Ir16S7 in I-43m, neutral missing S atom (v_S), S-rich; ML-r2SCAN meta-GGA; defect formation energy without geometry optimisation 3.08 eV
GaPtEr in Pnma, neutral missing Ga atom (v_Ga), Ga-rich; ML-r2SCAN meta-GGA; defect formation energy without geometry optimisation 2.31 eV
Hf5Os4Ti in P4/mmm, neutral Hf vacancy, Hf-rich; ML-r2SCAN meta-GGA; defect formation energy without geometry optimisation 4.46 eV
Ca2LaAlSi3Ni4 in Imm2, neutral missing La atom (v_La), La-rich; ML-r2SCAN meta-GGA; defect formation energy without geometry optimisation 4.35 eV
Al3BiP4 in P-43m, neutral missing P atom (v_P), P-rich; ML-r2SCAN meta-GGA; defect formation energy without geometry optimisation 3.59 eV
Zr3WSe8 in P-6m2, neutral missing Se atom (v_Se), Se-rich; ML-r2SCAN+rVV10; defect formation energy without geometry optimisation 3.50 eV
YSeF in P4/nmm, neutral missing Y atom (v_Y), Y-rich; ML-r2SCAN meta-GGA; defect formation energy without geometry optimisation 10.3 eV
HfCa6S8 in Fm-3m, neutral missing S atom (v_S), S-rich; ML-r2SCAN meta-GGA; defect formation energy without geometry optimisation 5.08 eV
Mn2FeAsO6 in P21/c, neutral O vacancy, O-rich; ML-r2SCAN meta-GGA; defect formation energy without geometry optimisation 4.35 eV
Ti2SrK6Se8 in P-1, neutral missing K atom (v_K), K-rich; ML-r2SCAN meta-GGA; defect formation energy without geometry optimisation 3.59 eV
Ca6Au5P in Cmmm, neutral Ca vacancy, Ca-rich; ML-r2SCAN meta-GGA; defect formation energy without geometry optimisation 2.57 eV
Cd2Zn3InGa4As5S5 in Pm, neutral As vacancy, As-rich; ML-r2SCAN meta-GGA; defect formation energy without geometry optimisation 3.51 eV